Note: every value here is a machine-learned estimate of the named method's result; none was calculated or measured. Some random noise has been added.

For the dopant segregation energy (best interface site relative to the semiconductor interior, negative if the interface is preferred) for Mn at an interstitial site at the junction of TiAl3 and Ge(111) (remark: an idealized interface), the ML-predicted r2SCAN value is -2.6 eV.
Using ML-predicted HSE06, we find that the binding energy for the product of a single vanadium interstitial falling into an empty O lattice site in SnO2 (remark: all defects neutral) is 1.1 eV.
With exchange and correlation described by ML-predicted r2SCAN, the best-site segregation energy (interface minus semiconductor interior) for an interface between ScIr and Si(110) containing substitutional As (remark: an idealized interface) is about -1.2 eV.
If you need the best-site segregation energy (interface minus semiconductor interior) for As occupying one Si site placed at the VGe2-on-Si(001) interface (remark: an idealized interface), ML-predicted r2SCAN gives -0.6 eV.
